Estimated by a model fitted to DFT

formula & method & remark & work of separation [J/m²] \\
\hline
P$\bar{3}$m1 MgBr$_{2}$(0001) on a Fddd RuAl$_{2}$(111) substrate & ML-estimated r2SCAN+rVV10 & - & 0.24 \\
Pm$\bar{3}$m MgPd(110) on a Pnma NdBO$_{3}$(100) substrate & ML-estimated r2SCAN+rVV10 & this method failed a lab check: work of separation & 1.07 \\
P6$_{3}$/mmc Pm(0001) on a Cmcm ZrSi$_{2}$(001) substrate & ML-estimated r2SCAN+rVV10 & - & 2.74 \\
Pm$\bar{3}$m TiRu(100) on a P6$_{3}$/mmc Zr(10$\bar{1}$1) substrate & ML-estimated r2SCAN+rVV10 & - & 5.49 \\
rutile-structured IrO$_{2}$(101) covered by Cr(110) & ML-estimated r2SCAN+rVV10 & this method has passed no lab check, and failed one on pairs that react & 4.88 \\
Fm-3m Ac(100) on P63/mmc Dy(10-10) & ML-estimated r2SCAN+rVV10 & - & 1.59 \\
I4/mmm Ca$_{4}$P$_{2}$O(001) on a F$\bar{4}$3m ThNiSn(100) substrate & ML-estimated r2SCAN+rVV10 & - & 1.8 \\
P6$_{3}$/mmc Ti$_{3}$Al(0001) on a Pm$\bar{3}$m NdB$_{6}$(111) substrate & ML-estimated r2SCAN+rVV10 & - & 3.76 \\
Pm$\bar{3}$m CoGa(110) on an I4/mmm La$_{2}$BiO$_{2}$(101) substrate & ML-estimated r2SCAN+rVV10 & - & 1.54 \\
Fddd TiSi$_{2}$(010) on a Cmce Ga(111) substrate & ML-estimated r2SCAN+rVV10 & - & 2.14 \\
Pm$\bar{3}$n W(111) on a P6$_{3}$/mmc MoTe$_{2}$(0001) substrate & ML-estimated r2SCAN+rVV10 & this method failed a lab check: work of separation & 1.96 \\
Fm$\bar{3}$m Rh$_{2}$P(110) on an I4/m Ti$_{5}$Se$_{4}$(100) substrate & ML-estimated r2SCAN+rVV10 & - & 1.42 \\
Cmcm ZrSi$_{2}$(010) on a F$\bar{4}$3m TiPtGe(100) substrate & ML-estimated r2SCAN+rVV10 & this method failed a lab check: work of separation & 3.44 \\
Pmn2$_{1}$ TaIrTe$_{4}$(001) on a P6$_{3}$/mcm Ti$_{5}$Si$_{3}$(0001) substrate & ML-estimated r2SCAN+rVV10 & - & 1.67 \\
BaO-terminated cubic perovskite-structured BaTiO$_{3}$(001) covered by Sc(0001) & ML-estimated r2SCAN+rVV10 & this method failed a lab check: a work of adhesion's change between two substrates & 1.35 \\
rhenium diboride-structured ReB$_{2}$(11$\bar{2}$0) covered by Ti(0001) & ML-estimated r2SCAN+rVV10 & this method has passed no lab check, and failed one on pairs that react & 6.07 \\